Machine-learning estimates, not calculations

Crystal	Symmetry	System	Theory	E_bind (positive = bound) for neutral pair from neutral constituents [eV]
monoclinic HfO2	P21/c, No. 14	Nb–Nb complex (Nb_Hf–Nb_Hf)	ML-predicted HSE06	0.13